ML-DFT-HSE06 predicts that the (110) facet of orthorhombic calcium hydroxychloride (Ca(OH)Cl) [P212121] (from the bulk band edges) has an E_vac − E_VBM of 8.12 eV. ML-DFT-HSE06 predicts that the (11-20) facet of rhombohedral CsNdSb4Te6S3 [R-3m] (from the bulk band edges) (remark: 4f levels left out) has an E_vac − E_VBM of 4.98 eV. ML-r²SCAN+rVV10 gives the (100) surface of LaMgAlS4 [Imma] (from the bulk band edges) an E_vac − E_VBM of 5.84 eV. ML-DFT-HSE06 gives the (112) facet of tetragonal MnFe2F8 [P-4m2] (from the bulk band edges) an E_vac − E_VBM of 8.67 eV. ML-DFT-HSE06 gives the (10-11) facet of hexagonal lithium iodide (from the bulk band edges) an E_vac − E_VBM of 7.24 eV. ML-DFT-HSE06 gives the (110) facet of cubic Sr2ZnSeO6 [Fm-3m] (from the bulk band edges) an E_vac − E_VBM of 7.63 eV. ML-DFT-HSE06 gives the (010) surface of NaSrBO3 [P21/c] (from the bulk band edges) an E_vac − E_VBM of 5.54 eV. ML-DFT-HSE06 gives the (130) surface of CsCdInS3 [Cmcm] (from the bulk band edges) an E_vac − E_VBM of 5.67 eV.